Estimated by a model fitted to DFT

crystal, method, remark, result
Pm-3m ZrRu(100)/I4/mcm CoSn₂(110) stack, ML-estimated r2SCAN+rVV10, -, work of separation (WoS) 3.52 J m⁻²
Al₃Sc(111) in contact with MoO₃(100) (molybdite type), ML-estimated r2SCAN+rVV10, this method failed a lab check: a work of adhesion's change between two substrates, interfacial cleavage energy 2.67 J m⁻²